Machine-learning estimates, not calculations

compound  symmetry  case  functional  remark  result
3C-SiC  F-43m  Cl_C substitutional defect and the N-on-C substitution on neighbouring sites  estimated HSE06  -  energy lowering upon pairing, Cl_C(+3) + N_C(+1) → Cl_C–N_C(+4) -1.35 eV
monoclinic ZrO2  P21/c  Cr interstitial and an interstitial Mn atom on neighbouring sites  estimated HSE06  -  binding energy (positive if they attract) (Cr_i(+3) + Mn_i(+4) → Cr_i–Mn_i(+7)) -1.67 eV
3C-GaP  -  Ta occupying one Ga site and substitutional S on the P site on neighbouring sites  surrogate HSE06  -  binding energy (positive if they attract) (S_P(+1) + Ta_Ga(+2) → S_P–Ta_Ga(+3)) -1.02 eV
monoclinic HfO2  -  nearest-neighbor pair of Si replacing an O atom and a Lu atom occupying a Hf site  ML-predicted HSE06  shallow levels aren't counted  thermodynamic -2/-3 level above the valence band 3.84 eV
C  Fd-3m  complex of a Ge atom occupying a C site and interstitial Co  estimated HSE06  -  binding energy (positive if they attract) (Ge_C(0) + Co_i(0) → Ge_C–Co_i(0)) 0.07 eV
tungstenite (WS2)  P63/mmc  Ca on W's site next to N on S's site  estimated HSE06  shallow levels aren't counted  -1/-2 thermodynamic level (from VBM) 0.72 eV
Si  Fd-3m  N hopping via vacancies, diamond-cubic, on Si's site, paired with a vacancy of Si, charge +2  ML-estimated r2SCAN  -  migration enthalpy 2.79 eV
fluorite CeO2  -  first-neighbour pair formed by Na at an interstitial site and C at a site normally held by Ce  surrogate HSE06  shallow levels aren't counted  ε(+2/+1) − E_V 0.77 eV
rutile GeO2  -  interstitial S atoms, q = 0  ML-predicted r2SCAN  -  energy barrier for diffusion (excluding formation) 0.83 eV
In2O3  Ia-3  interstitial Ti atoms [+2], bixbyite  ML-estimated r2SCAN  -  migration energy 1.66 eV
theta-Al2O3  -  interstitial Ni as a nearest neighbour of one C atom in place of a host O atom  ML-HSE06  -  binding energy (positive if they attract) (C_O(+2) + Ni_i(+2) → C_O–Ni_i(+4)) -0.85 eV
Cu2O  Pn-3m  interstitial Au diffusion, cuprite, charge +1  surrogate HSE06  -  rate-limiting migration barrier 0.38 eV
2H-WSe2  P63/mmc  complex of Li substituting for W and a F interstitial  ML-HSE06  -  stabilization energy of the pair in Li_W(+1) + F_i(-1) → Li_W–F_i(0) 1.19 eV
zinc-blende InP  -  first-neighbour pair formed by a single Sn atom replacing In and substitutional As on the In site  ML-predicted HSE06  shallow levels aren't counted  +2/+1 level, VBM-referenced 0.54 eV
B1 MgO  -  B_Mg-Cl_O pair  estimated HSE06  shallow levels aren't counted  ε(0/-1) above the valence band maximum 6.04 eV
Ag  Fm-3m  Cu migration by the vacancy mechanism, fcc, on Ag's site, paired with a vacancy of Ag  surrogate r2SCAN  -  energy barrier for diffusion (excluding formation) 0.61 eV
crystalline InGaZnO4, with Ga and Zn ordered in rows  -  first-neighbour pair formed by B at a site normally held by Ga and one N atom in an interstitial position  ML-predicted HSE06  -  binding energy for E_F pinned at mid-gap 1.03 eV
diamond-cubic Ge  Fd-3m  first-neighbour pair formed by the O interstitial and Zn at a site normally held by Ge  ML-predicted HSE06  -  binding energy evaluated at mid-gap 0.03 eV
β-Ga2O3  -  As atom occupying an O site next to a Sb atom occupying a Ga site  ML-predicted HSE06  shallow levels aren't counted  thermodynamic +3/+1 level above the valence band 1.52 eV
wurtzite ZnO  -  O interstitial beside C substituting for O  ML-estimated HSE06  -  binding energy with pair and constituents neutral 1.03 eV
cubic GaAs  -  Re at a site normally held by Ga as a nearest neighbour of a single H interstitial  ML-estimated HSE06  shallow levels aren't counted  0/-1 charge-state transition energy above the VBM 0.95 eV
wurtzite GaN  P63mc  Mn on Ga's site next to Nb on Ga's site  estimated HSE06  -  Fermi-level-dependent binding energy at the conduction band's bottom 0.37 eV
zircon-type HfSiO4  -  Ta at a site normally held by Hf next to C occupying one O site  surrogate HSE06  -  charge-conserving binding energy for C_O(-2) + Ta_Hf(0) → C_O–Ta_Hf(-2) 0.77 eV
garnet Y3Al5O12  -  Nb interstitial in the +5 charge state  estimated r2SCAN  -  activation energy for migration 1.74 eV
Al  Fm-3m  Br_Al–V_Al pair, fcc  estimated r2SCAN  -  diffusion barrier 1.16 eV
wurtzite AlN  P63mc  Nb on Al's site next to Sc on Al's site  ML-predicted HSE06  -  binding energy at E_F = mid-gap 0.09 eV
Hf0.5Zr0.5O2 in hafnia's polar orthorhombic form, with Hf and Zr in alternate (001) planes  -  Li substituting for Hf directly beside one Ca atom in place of a host Zr atom  ML-estimated HSE06  -  binding energy of the pair in charge state -3 0.45 eV
ZrSiO4  I41/amd  migration of interstitial Pd, zircon-type, charge +3  estimated r2SCAN  -  migration barrier 0.77 eV
sinoite (Si2N2O)  -  Ti_Si substitutional defect directly beside S occupying one O site  surrogate HSE06  -  binding energy (positive if they attract) (S_O(+2) + Ti_Si(0) + h⁺ → S_O–Ti_Si(+3)) 1.58 eV
CuAu-I ordered InGaAs2  -  nearest-neighbour pair of a single Li interstitial and a single Ga interstitial, an ordered alloy  ML-estimated HSE06  shallow levels aren't counted  transition level below conduction band (+2/0) 0.08 eV
SiGe  No. 216  vanadium diffusing interstitially, ordered zinc-blende, q=0  estimated r2SCAN  -  migration barrier 1.34 eV
2H-MoS2  -  1NN complex of interstitial O with one Mg atom in place of a host Mo atom  surrogate HSE06  -  E_B (neutral) 0.86 eV